{"formula": "CuY6O5", "sg": "C2/m", "xc": "ML-DFT (r2SCAN)", "resistivity times mean free path along worst axis [×10⁻¹⁶ Ω m²]": 40.9}
{"formula": "Th10Zn18Pd5Rh3", "sg": "P2/m, monoclinic", "xc": "ML-DFT (r2SCAN)", "formation energy with spin-orbit coupling [eV/atom]": -0.56}
{"formula": "CuWO3", "sg": "Pm", "xc": "ML-DFT (r2SCAN)", "largest atomic moment [μB]": 0.331}
{"formula": "NaBe4N3 (111)", "sg": "Cmcm, orthorhombic", "case": "from the bulk band edges", "xc": "ML-DFT (r2SCAN)", "electron affinity [eV]": 0.45}
{"formula": "Rb2RuBr5F", "sg": "I4mm", "xc": "ML-r2SCAN+rVV10 shifted to the HSE06 gap", "onset of direct absorption at 10 per μm [eV]": 2.91}
{"formula": "Y10Ni3Ru5Au2", "sg": "C2/m", "xc": "ML-DFT (r2SCAN)", "rms Fermi velocity [×10⁵ m/s]": 4.22}
{"formula": "Sb4Te2SeSO2", "sg": "P21/c", "xc": "ML-r2SCAN+rVV10 shifted to the HSE06 gap", "direct absorption at 589 nm [per μm]": 30.4}
{"formula": "CsPbPS4", "sg": "Pnma, orthorhombic", "xc": "ML-r2SCAN+rVV10", "hydrostatic bulk modulus [GPa]": 21}